Fr6NaAg3Bi3Cl19 (Fm-3m, #225)
functional: ML-r2SCAN meta-GGA
electronic part of the relative permittivity at the r²SCAN level: 3.66

CaBPO5 (Pmmn)
functional: ML-r2SCAN meta-GGA
hole effective mass m_h*: 2.52 m_0

TiTa2 (P-3m1, #164)
functional: ML-r2SCAN meta-GGA
ħω_p (r²SCAN): 4.94 eV

Y4MgO7 (P31c)
functional: ML-HSE06 hybrid DFT
estimated band gap E_g: 4.97 eV